We used a machine-learned model to estimate what the named method would give for every value below; these are not calculations or measurements. Some random noise has been added.

For the trap binding energy (last interstitial only, all species neutral, positive if trapped) for C at an interstitial site held at a vacancy whose nearest neighbours include two Zn in Si, the ML-predicted HSE06 value is about 4.76 eV.
The minimum segregation energy (interface minus semiconductor interior, at the most favourable site) obtained with ML-predicted r2SCAN for Mn at an interstitial site at the interface of LaZn on Si(001) (remark: an idealized interface) is -1.43 eV.
Property: dopant segregation energy (best interface site relative to the semiconductor interior, negative if the interface is preferred); system: the Ti_i defect placed at the TiAl3 (D022)-on-Si(111) interface (remark: an idealized interface); ML-predicted r2SCAN value: about -1.9 eV.
With ML-predicted HSE06, the pair binding energy for one W atom in place of a host Ge atom with substitutional H on the Ge site as its nearest neighbour in Ge (Fd-3m) (remark: all defects neutral) is 2.0 eV.
Checked the ML-predicted HSE06 defect-pair binding energy (all species neutral, positive for attraction) for a defect pair in anatase TiO2 with an extra Zr atom between lattice sites next to Pt at an interstitial site and got 0.6 eV.
For the nearest-neighbour pair of Mg at a site normally held by Ti and an extra Na atom between lattice sites in tetragonal SrTiO3, ML-predicted HSE06 gives the neutral-pair binding energy (positive when the pair is more stable than its separate neutral parts) as about 3.52 eV.
Q: What is the ML-predicted HSE06 complex binding energy (sum of the two neutral formation energies minus that of the neutral pair) for an extra Cu atom between lattice sites paired with an interstitial Li atom at nearest-neighbour distance in SiGe, ordered as zinc blende (the real alloy is random)? A: 1.1 eV.
Note that the ML-predicted HSE06 binding energy for a pair of adjacent defects in SiGe, ordered as zinc blende (the real alloy is random) comprising interstitial W and one Br atom in place of a host Si atom (remark: all defects neutral) is about 1.5 eV.
For the neutral complex binding energy of the nearest-neighbour configuration of an interstitial Fe atom and substitutional Ni on the Si site in silicon, ML-predicted HSE06 yields 1.8 eV.
The ML-predicted r2SCAN number for the interfacial dopant segregation energy of the Ti (hcp)/Si(001) interface with Mg occupying one Si site (remark: an idealized interface) is -2.9 eV.
With exchange and correlation described by ML-predicted HSE06, the pair binding energy for the first-neighbour pair formed by Br substituting for Si and Ga substituting for Si in SiGe, ordered as zinc blende (the real alloy is random) (remark: all defects neutral) is 0.94 eV.
For the defect binding energy (pair and separate parts all uncharged, positive means bound) for interstitial Ta adjacent to one O atom in place of a host Ge atom in germanium, the ML-predicted HSE06 value is 2.85 eV.
Using ML-predicted r2SCAN, we find that the dopant segregation energy for Au at an interstitial site at the plane of contact between Os (hcp) and Ge(111) (remark: an idealized interface) is -1.99 eV.
Going by ML-predicted r2SCAN+rVV10, the relaxed work of separation (impurity left on the energetically preferred surface) for a film of Cu(111) on Sc-ended aluminium diboride-type ScB2(0001) with a sheet density of 6.5e14 H atoms per cm² at the interface (remark: this method has passed no lab check, and failed one on pairs that react) should be about 2.6 J/m2.
With the ML-predicted r2SCAN functional, the interface segregation energy (referenced to the dopant inside the semiconductor, negative if the best interface site attracts it) for Bi on the Si sublattice at the interface between Cr and Si(111) (remark: an idealized interface) works out to about -0.70 eV.
For a system consisting of C40-type VSi2(0001) coated with Au(111), with Cr impurities at 3.8e14 cm⁻² at the boundary (remark: this method has passed no lab check, and failed one on pairs that react), the ML-predicted r2SCAN+rVV10 interfacial work of separation (both surfaces relaxed, impurity retained by the one that binds it more strongly) is about 2.6 J/m².
